{"compound": "In2Al4S9 (indium aluminum sulfide)", "space_group": "Pbam", "system": "(0 2 1) surface, from the bulk band edges", "method": "ML-hybrid DFT (HSE06)", "ionization potential [eV]": 7.23}
{"compound": "PtGa2Se4 (platinum gallium selenide)", "space_group": "I-4", "method": "ML-GW (G0W0 from r2SCAN)", "predicted band gap [eV]": 1.52}